Estimates, from a fitted model

For each compound: ML-estimated refractive index n; ML-estimated Debye temperature [kelvins]; ML-estimated volume per atom [Å³]
K4Li2WO6 1.69 300 15.98
PrSiBO5 1.80 570 11.23
K0.9Rb0.1AuC2N2 1.63 160 22.6
(PO4)2PtCl6 1.81 190 19.71
K3Bi1.86Sb0.14Br9 2.08 130 36.0
SrAsCO4 1.69 330 14.42
BeVGeO4(OH) 1.82 580 9.99
CdH4O2F2 1.50 310 9.80
CrNiH10N2O14 1.65 340 9.82
Ga0.03Si0.97 3.55 580 20.5
SiNi2Cl2O3 1.85 390 14.38
CaBr2O6 1.70 280 15.42
Cs2KFeCl6 (Fm-3m) 1.73 170 29.7
Cu3Ge0.01Si0.99O10P2 1.76 490 11.15
AgCB 3.05 460 11.18
Li3ZrTeCO7 1.81 390 11.69
Li2CuH4Cl4O2 1.66 290 13.76
Li2NaGaF6 (Fm-3m) 1.38 460 10.90
IrI3 2.96 130 32.2
CsErF4 1.46 240 18.44
BaCrTeO6 1.94 360 14.57
Cs2Ca2Cr3O12 1.81 270 17.58
K2Cu2Cr3O12 1.97 290 14.86
NaFeH2CO5 1.74 440 10.15
AgSr4SbO7 (P63mc) 1.94 380 15.24
K1.96Na0.04Ni2S3O12 1.60 430 12.77
Na1.94Rb0.06P2O5F2 1.43 380 13.48
Ba0.71Sr0.29MoO4 1.88 310 15.93
Bi2ZnS4 3.31 200 24.5
Te0.08W0.92O3 2.45 390 13.55
InO6Sb0.9Bi0.1Sr2 1.97 450 13.34
Ba3Sr9In8O24 1.96 340 15.96